Formula; Functional; Remark; Result
P63/mmc BN(0001) on F-43m GaAs(111)B, fit 2; ML-r²SCAN+rVV10 with HSE06 band edges; -; ΔEv (BN relative to GaAs) -2.68 eV
BeTe (110)/TiO2 (110) (P4_2/mnm) heterostructure; ML-r²SCAN+rVV10 with HSE06 band edges; -; ΔEv (BeTe relative to TiO2) 2.80 eV
R-3m Ba2NF(10-14) on P63/mmc MoSe2(0001), fit 2; ML-r²SCAN+rVV10 with HSE06 band edges; -; ΔEv (Ba2NF relative to MoSe2) 0.51 eV
LiZnN (110)/Rb2PtS2 (001) heterostructure; ML-r²SCAN+rVV10 with HSE06 band edges; -; ΔEv (LiZnN relative to Rb2PtS2) 0.53 eV
Ca3BN3 (110)/YOF (0001) heterostructure; ML-r²SCAN+rVV10 with HSE06 band edges; -; ΔEv (Ca3BN3 relative to YOF) 4.50 eV
R-3m NaTmS2(0001) on R-3m NaLuS2(10-14); ML-r²SCAN+rVV10 with HSE06 band edges; 4f levels left out; ΔEv (NaTmS2 relative to NaLuS2) 0.48 eV
C2/m HgCdO2(11-1) on P4/nmm BiOF(001); ML-r²SCAN+rVV10 with HSE06 band edges; -; ΔEv (HgCdO2 relative to BiOF) 1.14 eV
P-4m2 InGaP2(100) [zincblende (110)] on P-4m2 InGaP2(001) [zincblende (100)]; ML-r²SCAN+rVV10 with HSE06 band edges; -; ΔEv (film relative to the substrate) 0.02 eV
LuNbO4 (010)/rhombohedral Ga2O3 (01-12) heterostructure; ML-r²SCAN+rVV10 with HSE06 band edges; -; ΔEv (LuNbO4 relative to Ga2O3) -0.41 eV
SrBi2Ta2O9 (110)/CaPdF6 (01-12) heterostructure; ML-r²SCAN+rVV10 with HSE06 band edges; -; ΔEv (SrBi2Ta2O9 relative to CaPdF6) 2.31 eV
P63/mmc AgAlO2(10-10) on I-42d AgAlTe2(110); ML-r²SCAN+rVV10 with HSE06 band edges; -; ΔEv (AgAlO2 relative to AgAlTe2) -1.79 eV
LaYO3 (110)/AlInN2 (010) [wurtzite (10-10)] heterostructure; ML-r²SCAN+rVV10 with HSE06 band edges; -; ΔEv (LaYO3 relative to AlInN2) -1.17 eV
InSb (110)/GaP (100) heterostructure; ML-r²SCAN+rVV10 with HSE06 band edges; -; ΔEv (InSb relative to GaP) 0.67 eV
Pbcn AlTaO4(010) on R-3m Bi2Se3(0001); ML-r²SCAN+rVV10 with HSE06 band edges; -; ΔEv (AlTaO4 relative to Bi2Se3) -1.59 eV
rhombohedral Ga2O3 (0001)/Zn2SiO4 (12-3-1) heterostructure, fit 2; ML-r²SCAN+rVV10 with HSE06 band edges; -; ΔEv (Ga2O3 relative to Zn2SiO4) 0.10 eV
SnS (100)/tetragonal BaTiO3 (100) heterostructure; ML-r²SCAN+rVV10 with HSE06 band edges; -; ΔEv (SnS relative to BaTiO3) 2.64 eV
KBr (110)/ZnGa2S4 (100) heterostructure; ML-r²SCAN+rVV10 with HSE06 band edges; -; ΔEv (KBr relative to ZnGa2S4) 0.76 eV
LaCuO2 (01-12)/t-ZrO2 (001) heterostructure; ML-r²SCAN+rVV10 with HSE06 band edges; -; ΔEv (LaCuO2 relative to ZrO2) 2.01 eV
Pnma SrCaSi(100) on Fd-3m Si(110), fit 3; ML-r²SCAN+rVV10 with HSE06 band edges; -; ΔEv (SrCaSi relative to Si) 0.15 eV
Ia-3 AgSbF6(100) on P3221 SiO2(01-11); ML-r²SCAN+rVV10 with HSE06 band edges; -; ΔEv (AgSbF6 relative to SiO2) 1.20 eV
BiOF (001)/Hf2N2S (01-11) heterostructure, fit 2; ML-r²SCAN+rVV10 with HSE06 band edges; -; ΔEv (BiOF relative to Hf2N2S) -3.20 eV
GeAsSe (001)/BaZrO3 (100) heterostructure, fit 2; ML-r²SCAN+rVV10 with HSE06 band edges; -; ΔEv (GeAsSe relative to BaZrO3) 0.07 eV
cubic CdS (100)/Cu2HgSiSe4 (010) heterostructure; ML-r²SCAN+rVV10 with HSE06 band edges; -; ΔEv (CdS relative to Cu2HgSiSe4) -0.49 eV
P-4m2 Si3Ge(110) [diamond structure (100)] on Fd-3m Ge(110), fit 2; ML-r²SCAN+rVV10 with HSE06 band edges; -; ΔEv (Si3Ge relative to Ge) -0.53 eV
Ia-3 Sc2O3(100) on R-3m NiBr2(0001); ML-r²SCAN+rVV10 with HSE06 band edges; -; ΔEv (Sc2O3 relative to NiBr2) 0.49 eV
Fm-3m SrF2(111) on C2/m In2Si2O7(010); ML-r²SCAN+rVV10 with HSE06 band edges; -; ΔEv (SrF2 relative to In2Si2O7) -2.16 eV
MgF2 (100)/Ga2AsP (112) [zincblende (110)] heterostructure; ML-r²SCAN+rVV10 with HSE06 band edges; -; ΔEv (MgF2 relative to Ga2AsP) -6.49 eV
Fm-3m AgCl(111) on P-3m1 La2O3(0001); ML-r²SCAN+rVV10 with HSE06 band edges; -; ΔEv (AgCl relative to La2O3) 0.27 eV
Fm-3m RbBr(110) on Cmcm AgCuS(010); ML-r²SCAN+rVV10 with HSE06 band edges; -; ΔEv (RbBr relative to AgCuS) -1.98 eV
cubic ZnS (110)/ilmenite-type CaSnO3 (0001) heterostructure; ML-r²SCAN+rVV10 with HSE06 band edges; -; ΔEv (ZnS relative to CaSnO3) 0.13 eV
cubic HfO2 (111)/BiNbO4 (010) heterostructure; ML-r²SCAN+rVV10 with HSE06 band edges; -; ΔEv (HfO2 relative to BiNbO4) -1.55 eV
NaCl (100)/KErS2 (10-14) heterostructure; ML-r²SCAN+rVV10 with HSE06 band edges; 4f levels left out; ΔEv (NaCl relative to KErS2) -2.59 eV